{"formula": "Cd₃Mg gate on amorphous SiO₂", "xc": "ML-r2SCAN", "remark": "a learned potential made the glass; this method failed a lab check", "gate electrode EWF [eV]": 3.63}
{"formula": "W₃Re gate on amorphous HfO₂", "xc": "ML-r2SCAN", "remark": "a learned potential made the glass; this method failed a lab check", "gate electrode EWF [eV]": 3.90}